README: all listed values are machine-learned estimates of what the stated method would give and should not be cited as calculations or measurements. Some random noise has been added.

If ML-predicted HSE06 hybrid DFT is used for the Si_S substitutional defect adjacent to a single Cl adatom in monolayer WS2, the resulting binding energy (cost of moving the two defects far apart, all species neutral) is about 3.35 eV.
In the ML-predicted HSE06 hybrid DFT description of a vacancy of O next to H on O's site in anatase TiO2 (I41/amd), the pairing energy for neutral defects (> 0 is attractive) is 0.5 eV.
At the ML-predicted HSE06 hybrid DFT level, the pair binding energy (neutral defects, positive means attraction) for zirconium-site arsenic paired with zirconium-site gallium in hafnium zirconium oxide (HfZrO4) (Pc, monoclinic, alloy with ordered site occupancy) is about 4.6 eV.
The ML-predicted HSE06 hybrid DFT functional places the binding energy (positive if they attract) (between neutral defects) for the complex formed by tellurium on the arsenic site and a hafnium interstitial defect (Te_As–Hfᵢ) in zinc-blende aluminum arsenide (F-43m) at about 0.3 eV.
The ML-predicted HSE06 hybrid DFT value of the binding energy E$_{b}$ (positive = bound) for neutral pair from neutral constituents for the C-Sc pair (C$_\text{O}$–Sc$_\text{i}$) in cubic yttrium oxide is 5.6 eV.
Our ML-predicted HSE06 hybrid DFT estimate of the binding energy (positive if they attract) (between neutral defects) for vanadium on Hf's site next to interstitial Na in monoclinic HfO2 (P21/c) is about 1.9 eV.
When a complex of the oxygen self-interstitial and interstitial scandium (O_i–Sc_i) in rhombohedral LaAlO3 is treated with ML-predicted HSE06 hybrid DFT, the binding energy (positive if they attract) (between neutral defects) is 5.4 eV.
The predicted binding energy (isolated defects minus complex) for neutral defects for the complex formed by titanium in an interstitial position and an antimony dopant on a zinc site in ZnO, using ML-predicted HSE06 hybrid DFT, is 1.5 eV.
For the Ga_In–Bi_P complex in zinc-blende indium phosphide (F-43m), the E_bind (neutral defects, positive means attraction) at the ML-predicted HSE06 hybrid DFT level of theory is 0.2 eV.
For the (Co_i–V_O) defect complex in α-stannous oxide, the binding energy of the complex for neutral pair from neutral constituents (energy cost of separating the pair) expected from ML-predicted HSE06 hybrid DFT is 0.6 eV.
